Within ML-r2SCAN, a pair of Ca_Ba and Ba_Ca antisite defects in BaCaSi (Pnma) (charge: 0) is found to have an energy required to interchange two atoms on nearby lattice sites of 0.4 eV. Within ML-r2SCAN, Rb₂TiSi₆O₁₅ (Cc) is found to have a hole effective mass m_p* of 8 mₑ. La on Ba's site in Ba2BiO4 (C2) was studied in ML-HSE06 (remark: further charges may be stable), where its (0/+) defect level above the top of the valence band equals 0.9 eV. Within ML-r2SCAN, Hf₁₂V₄GeSbIr₂Pd₂ (P-3m1) is found to have a shear modulus G of 63 GPa. Within ML-r2SCAN, Ta₂MnCo₅B₂ (P4/mbm) is found to have a bulk modulus B of 253 GPa. Within ML-r2SCAN+rVV10, KLi₂LaSb₂ (P-3m1) is found to have an electron effective mass m* of 0.7 mₑ. Within ML-r2SCAN on a learned potential's paths, B migration by the interstitial mechanism in Co2GaB (Cmcm) (path: the easiest) is found to have a barrier height for migration of 1.2 eV. silver aluminum oxide (R-3m) was studied in ML-HSE06, on the structure from r2SCANh, where its ion-clamped dielectric constant from the HSE06 hybrid functional equals 4.9.